| Formula | Space group | System | Method | Remark | Result |
|---|---|---|---|---|---|
| NdAlAs₄O₉ | P1̄, #2 | - | ML-r2SCAN+U | 4f levels left out | estimated Eg 3.8 eV |
| RbNa₂BN₂ | I4/mmm, #139 | (114) surface | ML-r2SCAN | - | valence band maximum below the vacuum level 1.9 eV |
| CsLa₂ZnTe₄I | I4/mcm, #140 | - | ML-r2SCAN | - | electron band mass 0.6 m₀ |
| Ba₂PdSe (barium palladium selenide) | R3̄m, #166 | (011̄5) surface | ML-r2SCAN+rVV10 | - | valence band maximum below the vacuum level 3.4 eV |